Machine-learning estimates, not calculations

1. Fm-3m Co2MnAl(111) on P6/mmm HfB2(11-20): ML-predicted r2SCAN+rVV10 ideal work of separation 4.7 J m⁻²
2. In(101) deposited on InTaO4(−111): ML-predicted r2SCAN+rVV10 (remark: this method failed a lab check: a work of adhesion's change between two substrates) ideal work of separation 0.71 J m⁻²
3. film of Sr2Ru3O10(100) on ZrSe2(0001): ML-predicted r2SCAN+rVV10 (remark: this method failed a lab check: work of separation) ideal work of separation 0.39 J m⁻²
4. film of Ti(0001) on WB2(0001): ML-predicted r2SCAN+rVV10 ideal work of separation 7.68 J m⁻²